Output of a DFT surrogate (not simulated directly)

We ran ML-r²SCAN on Pd$_6$AuZn in P4/mmm and found that its volume is 15 A^3/atom. When Cd$_5$OS$_4$ in R3m is calculated with ML-r²SCAN+rVV10 and r²SCAN, the maximum effective transverse piezoelectric coefficient e$_{31}$,f is 0.5 C/m2. When BaLa$_3$Al$_4$O$_{12}$ in Im$\bar{3}$m is calculated with ML-r²SCAN, the E is 290 GPa. We ran ML-r²SCAN+rVV10 on LaPd$_2$Bi in I4/mmm and found that its calculated density is 10 g/cm3. When YInHfS$_4$ in Imma (temperature: 300 K) is calculated with ML-r²SCAN, the 50% quantile of the κ$_L$-weighted phonon frequency distribution is 36 cm^-1. We ran ML-r²SCAN on Cs2SrO2 in Ibam and found that its widest phononic band gap is 18 cm^-1. We ran ML-r²SCAN on V6Mo5Pd in Immm and found that its heat of formation with spin-orbit effects included is -0.1 eV per atom. We ran ML-r²SCAN on Mg$_5$Cu$_2$Zn$_5$ in C2/m and found that its localised surface plasmon Q factor (−ε$_1$/ε$_2$) for 633 nm light is 1.1. When the (1 1 0) facet of ReLaO$_4$ in C2/m (from the bulk band edges) is calculated with ML-r²SCAN+U, the EA is 3.4 eV. When Fm-3m Ar(111) on Fd-3m ZnGa2O4(111) is calculated with ML-r²SCAN+rVV10, the dipole-induced potential shift at the interface is -0.7 eV. We ran ML-r²SCAN+rVV10 on CsZrSiTe in P$\bar{1}$ and found that its cohesion energy is 4.3 eV per atom. When $\mathrm{H_{i}}$ in Zn$_2$TeSe in P$\bar{4}$m2 (at the defect's most favorable μ limit) is calculated with ML-r²SCAN+rVV10 with HSE06 band edges (remark: further charges may be stable), the defect formation energy of the -1 charge state for E$_F$ at the valence band edge is 3.2 eV. When dipotassium sulfate in I$\bar{4}$2m is calculated with ML-r²SCAN, the effective mass of electrons along the crystallographic c axis is 0.6 mₑ. We ran ML-r²SCAN on Bi$_8$As$_4$Pd$_2$Pt$_6$Rh in P312 and found that its reflectivity at 450 nm is 59 %. When Ta$_5$Nb$_2$V$_5$Bi$_6$Sb$_6$ in Immm is calculated with ML-r²SCAN, the imaginary part of the interband dielectric function at 0.5 eV is 43. We ran ML-r²SCAN+rVV10 shifted to the HSE06 gap on RbCeCl$_5$ in C2/c and found that its ideal solar conversion efficiency of a 0.5 micron thick PV cell without phonon-assisted absorption is 5 %. We ran ML-r²SCAN+rVV10 and r²SCAN on Ga7AlAs8 in P21/c and found that its ⟨ħω_LO⟩ is 36 meV. When LiCd$_4$P$_3$ in R$\bar{3}$m is calculated with ML-r²SCAN, the maximum IR mode intensity is 2161 km/mol. When Zn$_2$Pd$_5$Au$_5$ in P$\bar{6}$2m is calculated with ML-r²SCAN, the 11 component of the elastic stiffness tensor in Voigt notation is 216 GPa. We ran ML-r²SCAN+rVV10 on CsSnAs in C2/m and found that its splitting of the top two valence bands is 0.86 eV. We ran ML-r²SCAN shifted to the HSE06 gap on Ca$_4$AcO(BO$_3$)$_3$ in Cm and found that its refractive index n (λ → ∞) is 1.7. When BaCaAl$_2$F$_{10}$ in P2$_1$3 is calculated with ML-r²SCAN, the vibrational free energy F$_{vib}$ at T = 1000 K is -252 meV atom⁻¹. When YAu$_2$Al$_9$ in R$\bar{3}$m is calculated with ML-r²SCAN, the lowest plasma frequency ω$_p$ is 3.8 eV. We ran ML-r²SCAN on SeNi$_3$In$_9$ in C2/m and found that its imaginary part of the interband dielectric function at 1.25 eV is 41.